Q: What does ML-r²SCAN give for a-Mg₀.₇₆Si₀.₁₃Y₀.₁₁O₁.₁₈₅ (remark: a learned potential made the glass)?
A: The estimated electronic band gap taking tail states into account is 3.76 eV.

Q: What does ML-r²SCAN give for orthorhombic rhodium(III) sulfide (Pbcn)?
A: The shear modulus G is 91 GPa.

Task: estimate the ML-r2SCAN+rVV10 result for triclinic Mo₄H₁₂Br₄CuN₂ (P1̄).
Answer: effective mass (holes) 10.2 mₑ

Task: estimate the ML-r²SCAN result for cubic Bi₃AlO₆ (Ia3̄).
Answer: estimated band-gap energy 2.21 eV

Q: What does ML-r²SCAN give for Ru₃Ca on a-HfO₂ (remark: a learned potential made the glass; this method failed a lab check)?
A: The Φm,eff is 3.38 eV.

Q: What does ML-r²SCAN give for tetragonal Th₉Mg₃Ti₄N₈ (P4/mmm)?
A: The shear modulus G is 67 GPa.

Q: What does ML-r²SCAN give for monoclinic GaRe₂Pd₃Pt₄ (C2/m)?
A: The bulk modulus B is 254 GPa.

Q: What does ML-r²SCAN give for AlSb(110) contacted by V₃Ir?
A: The interface energy is 1.13 J m-2.

Task: estimate the ML-r2SCAN+rVV10 with HSE06 band edges result for monolayer α-In2Se3 (tetrahedral In down) on Mg(0001) (remark: this method failed a lab check).
Answer: Schottky barrier height for electrons 0.07 eV

Task: estimate the ML-HSE result for Ca on the O site in rhombohedral tricalcium phosphate (R3̄) (remark: further charges may be stable).
Answer: (+/0) level relative to the valence band maximum 5.04 eV

Task: estimate the ML-r2SCAN with HSE06 band edges result for AlN(0001̄) contacted by ScRh₃ (remark: this method failed a lab check).
Answer: Schottky barrier height for electrons 1.58 eV

Q: What does ML-r²SCAN give for tetragonal Y₂MnBBi (P4/mmm) (remark: without LO-TO splitting)?
A: The top zone-centre optical mode is 584 cm⁻¹.

Q: What does ML-r²SCAN give for tetragonal ordered Sr₀.₅Ca₀.₅SmBi₃Au₃ (I4mm)?
A: The plasma energy is 3.54 eV.

Task: estimate the ML-r²SCAN result for a neutral vacant S site in orthorhombic antimony sulfate (Pmn2₁) (S-rich).
Answer: formation energy 7.69 eV

Task: estimate the ML-r²SCAN result for a-Hf₆K₃₁Sb₁₂Se₅₁ (remark: a learned potential made the glass).
Answer: static relative permittivity εr 14.7

Q: What does ML-r²SCAN give for rhombohedral Ta₃Ti₃V₃CrO₂₄ (R3)?
A: The enthalpy of formation is -2.79 eV per atom.

Task: estimate the ML-PBEsol + spin-orbit coupling result for rhombohedral Mg₂Se₃ (R3̄m).
Answer: ρ(300 K) 47 μΩ·cm

Q: What does ML-r2SCAN with HSE06 band edges give for c-BN(110) contacted by Pd₅In₃ (remark: this method failed a lab check)?
A: The Schottky barrier height for electrons is 2.40 eV.

Q: What does ML-r²SCAN give for tetragonal Ta₂Sn (I4/mcm)?
A: The orientation-averaged linear expansion coefficient α(300 K) is 7.4 10⁻⁶/K.

Q: What does ML-r2SCAN with HSE06 band edges give for interstitial H in tetragonal Ag₂ZnGeS₄ (I4̄) (in the growth that favours it most) (remark: further charges may be stable)?
A: The defect formation energy at mid-gap is 1.31 eV.

Task: estimate the ML-r2SCAN+rVV10 result for trigonal Fr₃Sb₂Br₆Cl₃ (P3̄m1).
Answer: electron effective mass 0.43 mₑ

Task: estimate the ML-r²SCAN result for tetragonal Ca₂MgIn₅ (I4/mmm).
Answer: ρ(300 K) 14.2 μΩ·cm

Q: What does ML-r2SCAN+rVV10 give for a monoclinic La₈PdAg₂(001) slab (C2/m)?
A: The work function is 2.92 eV.

Q: What does ML-r2SCAN+rVV10 give for rhombohedral SrBi₂O₄ (R3̄m)?
A: The effective mass (holes) is 2.38 mₑ.